Estimates for ideal, clean interfaces

According to surrogate r2SCAN+rVV10, a tetragonal NbPd3(112)/SnSe(100) [Pnma] junction (remark: this method failed a lab check: work of separation) has a work of separation of 1.56 J/m². At the surrogate r2SCAN+rVV10 level, I4/mcm V5Si3(101) on Pna21 BeSiN2(010) (remark: this method failed a lab check: work of separation) shows a work of separation of 2.79 J/m². At the surrogate r2SCAN+rVV10 level, a hexagonal Ru2B3(10-10)/hexagonal PdTe(10-10) junction shows a work of separation of 1.82 J/m². According to surrogate r2SCAN+rVV10, Cmcm NiB(110) on Pm-3m TbZn(110) has a work of separation of 3.32 J/m². According to surrogate r2SCAN+rVV10, an orthorhombic ZrTe5(010)/hexagonal Hf5Al3N(0001) junction has a work of separation of 1.68 J/m². At the surrogate r2SCAN+rVV10 level, a hexagonal Pt2Si3(0001)/monoclinic Nb2Se3(10-1) junction shows a work of separation of 0.89 J/m². According to surrogate r2SCAN+rVV10, a cubic KH(100)/tetragonal Mg2NF(001) junction has a work of separation of 0.81 J/m². At the surrogate r2SCAN+rVV10 level, a trigonal CaCd2Sb2(0001)/rhombohedral BaTiO3(11-20) junction shows a work of separation of 0.7 J/m². According to surrogate r2SCAN+rVV10, a tetragonal WB(001)/cubic LaPt2(100) junction has a work of separation of 3.13 J/m². According to surrogate r2SCAN+rVV10, a cubic Ir(110)/cubic Al(100) junction has a work of separation of 5.44 J/m². At the surrogate r2SCAN+rVV10 level, I4/mmm TiAl3(101) on Immm Nb3B4(101) shows a work of separation of 4.27 J/m². At the surrogate r2SCAN+rVV10 level, an orthorhombic SrV2O6(100)/rhombohedral SnSb2Te4(0001) junction shows a work of separation of 0.24 J/m².